Source of all values: a machine-learned model estimating the named method's output, not calculations or measurements. Some random noise has been added.

Evaluating the interface segregation energy (referenced to the dopant inside the semiconductor, negative if the best interface site attracts it) for the Hf interstitial where La3Se4 meets Ge(100) (remark: an idealized interface) with surrogate DFT (r2SCAN) gives about -1.8 eV.
The surrogate DFT (r2SCAN) number for the interface segregation energy (lowest-energy interface site minus semiconductor bulk site) of a single Pt interstitial at an interface site in the PtGe2/Ge(111) stack (remark: an idealized interface) is -1.94 eV.
In the case of the Sn_Y–Ag_i complex in cubic Y2O3 (No. 206), the binding energy (positive if they attract) (between neutral defects) from surrogate hybrid DFT (HSE06) is 0.2 eV.
With the surrogate hybrid DFT (HSE06) functional, the binding energy (positive if they attract) (between neutral defects) for the (Sr_Zn–Cu_Zn) defect complex in wurtzite ZnO works out to 0.7 eV.
Question: For the Va_Sb-Cr_Ga complex in zinc blende gallium(III) antimonide (F4̄3m, No. 216), what is the binding energy (positive if they attract) (between neutral defects) in surrogate hybrid DFT (HSE06)? Answer: 0.9 eV.
According to surrogate hybrid DFT (HSE06), the binding energy (positive if they attract) (between neutral defects) for a missing As atom next to Ru in an interstitial position in CuAu-type GaInAs2 (chemically ordered alloy) equals 2.1 eV.
Checked the surrogate r2SCAN+rVV10 interfacial work of separation for the Zn(0001)-on-SrMoO4(001) interface carrying H at a coverage of 1/3 ML (remark: this method failed a lab check: a work of adhesion's change between two substrates) and got 0.39 J/m^2.
Note that the surrogate hybrid DFT (HSE06) binding energy (positive if they attract) (between neutral defects) for Au on Ge's site next to interstitial Zr in diamond-cubic Ge (Fd-3m) is 2.2 eV.
At the surrogate hybrid DFT (HSE06) level, the binding energy (positive if they attract) (between neutral defects) for substitutional Br next to the Pt interstitial ($\mathrm{Br_{Ge}}$–$\mathrm{Pt_{i}}$) in germanium (Ge) is 1.95 eV.
The surrogate DFT (r2SCAN) number for the energy of segregation (dopant at the optimal interface site minus dopant in the semiconductor) of the Ga_Si substitutional defect at the Si(110) face beneath a layer of SrSi (remark: an idealized interface) is about -1.5 eV.
In the case of Mo-terminated Mo3Si(001) covered first with Si at 0.62 monolayer coverage and then with CoAl(110) (remark: this method has passed no lab check, and failed one on pairs that react), the interfacial work of separation from surrogate r2SCAN+rVV10 is 3.70 J/m^2.
For the binding energy of the complex for neutral defects (energy released on pairing) of a defect pair of Hf in an interstitial position and a substitutional Na impurity in diamond cubic elemental silicon, surrogate hybrid DFT (HSE06) yields 3.1 eV.
